Machine-learning estimates (not simulated directly).

| formula | space group | case | theory | remark | result |
|---|---|---|---|---|---|
| hexagonal CaAuZn$_4$ | P6/mmm | - | ML-DFT-r2SCAN | - | E$_{form}$ -0.33 eV per atom |
| In$_{0.1875}$Ga$_{0.8125}$As$_{0.75}$P$_{0.25}$–InAlAs (In content 12.5%) heterointerface (substrate: GaAs$_{0.375}$P$_{0.625}$(110)) | - | - | ML-HSE06 + spin-orbit coupling | this method failed a lab check | conduction-band edge of In$_{0.125}$Al$_{0.875}$As above that of In$_{0.1875}$Ga$_{0.8125}$As$_{0.75}$P$_{0.25}$ -0.25 eV |
| rhombohedral CaVScIr$_2$ | R$\bar{3}$ | - | ML-DFT-r2SCAN | - | E$_{form}$ -0.64 eV per atom |
| orthorhombic PrGaO$_3$ | - | at a temperature of 300 K | ML-DFT-r2SCAN | - | lattice contribution to thermal conductivity in the isotopically pure limit 6.0 W m⁻¹ K⁻¹ |
| AlGaSb (Al content 68.75%)–InAlAs (In content 87.5%) heterointerface (substrate: InAs(001)) | - | - | ML-HSE06 + spin-orbit coupling | this method failed a lab check | valence-band edge of Al$_{0.6875}$Ga$_{0.3125}$Sb above that of In$_{0.875}$Al$_{0.125}$As 0.40 eV |
| largely disordered Pt3Mg on amorphous ZrO2 with 4.5 O/nm² between them | - | - | ML-DFT-r2SCAN | a learned potential made the glass; this method failed a lab check | gate electrode EWF 5.29 eV |
| Rb2Ni2Br3Cl3 | I41/a | - | ML-r2SCAN+U+rVV10 | - | E$_{form}$ -1.34 eV per atom |
| tetragonal Sr$_2$CoN | P4/mmm | - | ML-r2SCAN+rVV10 | - | bulk elastic modulus 50.8 GPa |